Properties predicted by machine learning for possibly hypothetical materials (not simulated directly):

1. ZnCa3O4 (131) (Cm, #8), from the bulk band edges: ML-DFT (r2SCAN) ionization potential 4.21 eV
2. ZnCdTe2 (P3m1), (11-20) surface, from the bulk band edges: ML-hybrid DFT (HSE06) ionization potential 5.60 eV
3. Mo2NiS4 (001) (C2/c, #15), from the bulk band edges: ML-hybrid DFT (HSE06) ionization potential 5.07 eV
4. Mg5Te4S (11-20) (P3m1, #156), from the bulk band edges: ML-hybrid DFT (HSE06) ionization potential 6.00 eV
5. Ba2NBr (10-14) (R-3m, #166), from the bulk band edges: ML-r2SCAN+rVV10 ionization potential 2.72 eV
6. VZrI6 (0001) (P-31m, #162), from the bulk band edges: ML-r2SCAN+U ionization potential 5.66 eV
7. LaDy2GaW4O18 (R3m), (0001) surface, from the bulk band edges: ML-hybrid DFT (HSE06) (remark: 4f levels left out) ionization potential 9.10 eV
8. Be2GeON2 (21-30) (P63mc, #186), from the bulk band edges: ML-DFT (r2SCAN) ionization potential 6.46 eV
9. CuCeNTe (118) (P4/nmm, #129), from the bulk band edges: ML-hybrid DFT (HSE06) ionization potential 4.59 eV
10. Al14Zn7Ni7MoO44 (Fd-3m), (211) surface, from the bulk band edges: ML-DFT (r2SCAN) ionization potential 6.64 eV
11. Sb2Mg2SeO6 (C2/m), (13-1) surface, from the bulk band edges: ML-DFT (r2SCAN) ionization potential 5.89 eV
12. MoSnO3 (230) (P212121, #19), from the bulk band edges: ML-DFT (r2SCAN) ionization potential 5.08 eV
13. ZnGeP2 (I-42d), (001) surface, from the bulk band edges: ML-DFT (r2SCAN) ionization potential 5.53 eV
14. NiMoO4 (nickel molybdate) (P2/c, #13), (010) surface plane, from the bulk band edges: ML-hybrid DFT (HSE06) ionization potential 7.48 eV
15. PtP2O6 (120) (Pmna, #53), from the bulk band edges: ML-hybrid DFT (HSE06) ionization potential 8.70 eV
16. Ga2Na2SiP4 (101) (P-421m, #113), from the bulk band edges: ML-hybrid DFT (HSE06) ionization potential 4.60 eV